crystal	symmetry	system	theory	remark	result
rhombohedral Sn$_2$SbBr	R-3m	-	ML-r2SCAN+rVV10	-	cohesive energy 3.04 eV/atom
BaTi2TeO8	Cmc21	-	ML-r2SCAN shifted to the HSE06 gap	-	refractive index at 589 nm (along c) 2.06
Ba2GaSbO	P-1	at 300 K	ML-r2SCAN+rVV10	-	frequency below which heat is carried (50%) 34.8 cm-1
a-B$_2$O$_3$-MgO-Ta$_2$O$_5$ (36.9 mol% B$_2$O$_3$ and 16.9 mol% Ta$_2$O$_5$, balance MgO)	-	-	ML-r2SCAN with HSE06's shift	a learned potential made the glass; this method failed a lab check	refractive index at 633 nm 1.733
rhombohedral Mg$_2$AlCu$_2$B$_3$Te	R-3m	-	ML-r2SCAN+D4	-	magnetic moment 0.000 μB per atom
Co3IrTe8	C2/m	-	ML-r2SCAN+rVV10	-	interband ε2 (0.5 eV) 35.2
orthorhombic La$_2$Mg$_2$NiSb$_4$	Amm2	-	ML-r²SCAN	-	reflectance (633 nm) 43.4 %
tetragonal SrAlCdAsH$_4$	P4mm	-	ML-r2SCAN shifted to the HSE06 gap with spin–orbit coupling	-	birefringence at long wavelengths 0.108
BaLaSrNbO6	P1	-	ML-r²SCAN	-	estimated least direct gap slope with log volume -1.81 eV
monoclinic ZrTi$_2$Ge	P2/m	-	ML-r²SCAN	-	colour CIELAB (L*) 76.9
tetragonal Ca$_9$Y$_2$Zr$_9$Co$_2$Pd$_2$	I4$_1$/amd	-	ML-r²SCAN	-	resistivity times mean free path 34.7 ×10⁻¹⁶ Ω m²
tetragonal LaSc$_2$SiC	P4/mmm	-	ML-r²SCAN	-	absorption of a small sphere in water (700 to 1350 nm) 5.07 μm²/μm³
AuCrGeS3	Cmcm	at 300 K	ML-r²SCAN	-	frequency below which heat is carried (90%) 160 cm-1
monoclinic K$_2$FeMn$_3$O$_8$	C2/m	-	ML-r2SCAN+U	-	Curie Weiss temperature -45 K
orthorhombic LaIrZn$_3$	Cmcm	-	ML-r²SCAN	-	interband ε2 (2 eV) 16.9
triclinic MgGa$_2$Te$_2$Se$_2$	P1	-	ML-HSE	-	estimated band gap with spin-orbit coupling 2.26 eV
orthorhombic SrYAgSe$_2$S	Cmcm	-	ML-r2SCAN shifted to the HSE06 gap	-	birefringence at long wavelengths 0.042
monoclinic RaBi$_4$Ti$_4$O$_{15}$	P2$_1$	-	ML-r2SCAN shifted to the HSE06 gap with spin–orbit coupling	-	efficiency of an ideal solar cell 0.5 μm thick by direct absorption 0.1 %
tetragonal LaCuAuSi$_2$	I-4m2	-	ML-r²SCAN	-	interband ε2 (2 eV) 16.3
tetragonal Rh$_6$ZnAu	P4/mmm	-	ML-r²SCAN	-	mean interband ε2 from 800 to 2500 nm 81.7
triclinic MgIrF$_6$	P-1	-	ML-r²SCAN	-	gap slope with pressure -9 meV/GPa
Ag4RhF7	F-43m	-	ML-r²SCAN	-	hole density of states mass 19.0 m_e
monoclinic SrGeSe$_2$	Pm	-	ML-r²SCAN	-	minimum lattice thermal conductivity 0.515 W/(m K)
monoclinic Ra$_3$CaBi$_2$Te$_2$O$_{13}$	C2	-	ML-r2SCAN shifted to the HSE06 gap	-	efficiency of an ideal solar cell 0.5 μm thick by direct absorption 0.3 %